Surrogate-model predictions

{"compound": "HfZrO4", "space_group": "Pc", "system": "B on Hf's site next to a vacancy of O, an ordered alloy", "method": "ML-predicted DFT-HSE06", "binding energy (positive if they attract) (B_Hf(-1) + v_O(+2) → B_Hf–v_O(+1)) [eV]": 1.75}
{"compound": "HfO2", "space_group": "No. 29", "system": "Hf vacancy next to interstitial Li", "method": "ML-estimated DFT-HSE06", "binding energy (positive if they attract) (v_Hf(0) + Li_i(+1) → v_Hf–Li_i(+1)) [eV]": 1.87}
{"compound": "theta-Al2O3", "space_group": "No. 12", "system": "interstitial C next to interstitial C", "method": "ML-estimated DFT-HSE06", "binding energy (positive if they attract) (Fermi level at the valence band's top) [eV]": -3.09}
{"compound": "Si", "system": "substitutional Ag atom next to interstitial vanadium", "method": "ML-estimated DFT-HSE06", "binding energy (positive if they attract) (between neutral defects) [eV]": 2.04}
{"compound": "4H-SiC", "system": "Ge on the C site next to Ti on the Si site", "method": "surrogate DFT-HSE06", "binding energy (positive if they attract) (Ge_C(+1) + Ti_Si(0) → Ge_C–Ti_Si(+1)) [eV]": 0.54}
{"compound": "α-quartz SiO2", "space_group": "P3221", "system": "Lu on Si's site next to interstitial F", "method": "ML-estimated DFT-HSE06", "binding energy (positive if they attract) (Lu_Si(-1) + F_i(0) → Lu_Si–F_i(-1)) [eV]": 1.24}
{"compound": "monoclinic ZrO2", "space_group": "P21/c", "system": "W on Zr's site next to interstitial F", "method": "ML-DFT-HSE06", "binding energy (positive if they attract) (W_Zr(+1) + F_i(-1) → W_Zr–F_i(0)) [eV]": 0.4}
{"compound": "Ge", "system": "substitutional C atom next to a substitutional Te atom", "method": "ML-predicted DFT-HSE06", "binding energy (positive if they attract) (C_Ge(0) + Te_Ge(+2) + e⁻ → C_Ge–Te_Ge(+1)) [eV]": 0.17}
{"compound": "ceria (CeO2)", "space_group": "No. 225", "system": "N on the O site next to interstitial N", "method": "ML-estimated DFT-HSE06", "binding energy (positive if they attract) (N_O(-1) + N_i(+1) → N_O–N_i(0)) [eV]": 1.15}
{"compound": "cubic BN", "system": "Cl on the N site next to S on the N site", "method": "estimated DFT-HSE06", "binding energy (positive if they attract) (Fermi level at mid-gap) [eV]": -1.57}
{"compound": "InGaZnO4", "space_group": "P2/m", "system": "N on O's site next to Ti on In's site, an ordered alloy", "method": "ML-predicted DFT-HSE06", "binding energy (positive if they attract) (N_O(+4) + Ti_In(+1) → N_O–Ti_In(+5)) [eV]": -1.36}
{"compound": "2H-MoS2", "space_group": "P63/mmc", "system": "W on Mo's site next to interstitial F", "method": "ML-estimated DFT-HSE06", "binding energy (positive if they attract) (W_Mo(0) + F_i(-1) → W_Mo–F_i(-1)) [eV]": -0.1}